Crystal	Symmetry	Functional	Predicted band gap [eV]
MgZn₂O₃	Cmc2₁	ML-HSE06	3.47
RhNi₂Ag	P4/mmm	ML-HSE06	0.00
LiScTcBa	F-43m	ML-HSE06	0.00
LaCe₃Co₂Ge₄	C2/m	ML-HSE06	0.00